# Predictions of a model fitted to DFT (not simulated directly)

We ran ML-r2SCAN with hybrid band edges on amorphous Zr0.9Nb0.1O2.05 on GaN (remark: a learned potential made the glass; this method failed a lab check) and found that its conduction-band edge of the insulator above that of the semiconductor is 1.13 eV. We ran ML-r²SCAN on amorphous SiO2/HfO2 with an oxide layer of 50% Dy and 50% Gd (remark: a learned potential made the glass; this method failed a lab check; the HfO2 is largely crystalline) and found that its threshold voltage shift is -0.416 V.